# Neural-network predictions for materials that may not exist (not first-principles results)

ML-DFT-HSE06 predicts that Bi3InO6 (space group Cmc21, no. 36) has a predicted band gap of 3.18 eV.